Estimates from a network trained on simulations for real and hypothetical materials (not calculations).

When a neutral Zn vacancy in ZrAuZn3 [P21/m] (Zn-rich) is calculated with ML-r2SCAN, the defect formation enthalpy ΔHf is 1.0 eV.
We ran ML-r2SCAN on a neutral Se-site vacancy in BaY2SnSe6 [Pnma, #62] (in the selenium-rich limit) and found that its defect formation enthalpy ΔHf is 1.3 eV.
When a neutral Zn-site vacancy in zinc monoxide [P63mc, #186] (in the zinc-rich limit) is calculated with ML-r2SCAN, the defect formation enthalpy ΔHf is 6.2 eV.
We ran ML-r2SCAN on a neutral Sc vacancy in Sc3P2 [Pnma] (Sc-rich) and found that its defect formation enthalpy ΔHf is 2.1 eV.
When a neutral Pt-site vacancy in Sr8Pt8O23 [I4mm, #107] (in the platinum-rich limit) is calculated with ML-r2SCAN+U, the defect formation enthalpy ΔHf is 1.8 eV.
When a neutral Li-site vacancy in Li2Ag6Al [P42/mnm, #136] (in the lithium-rich limit) is calculated with ML-r2SCAN, the defect formation enthalpy ΔHf is 1.2 eV.
When a neutral Te-site vacancy in In3Te [Imma, #74] (in the tellurium-rich limit) is calculated with ML-r2SCAN, the defect formation enthalpy ΔHf is 1.7 eV.
We ran ML-r2SCAN on a neutral Te-site vacancy in K3TaTe2Se2 [Pnma, #62] (in the tellurium-rich limit) and found that its defect formation enthalpy ΔHf is 3.2 eV.
When a neutral Au-site vacancy in Sr3Ag2Au4 [C2/m, #12] (in the gold-rich limit) is calculated with ML-r2SCAN, the defect formation enthalpy ΔHf is 1.1 eV.
We ran ML-r2SCAN on a neutral C-site vacancy in Ti8AlC4 [P63/mmc, #194] (in the carbon-rich limit) and found that its defect formation enthalpy ΔHf is 3.0 eV.
When a neutral N-site vacancy in MgGa2N2 [R-3m, #166] (in the nitrogen-rich limit) is calculated with ML-r2SCAN, the defect formation enthalpy ΔHf is 3.2 eV.
We ran ML-r2SCAN on a neutral N-site vacancy in Hf2AlN [R3m, #160] (in the nitrogen-rich limit) and found that its defect formation enthalpy ΔHf is 4.6 eV.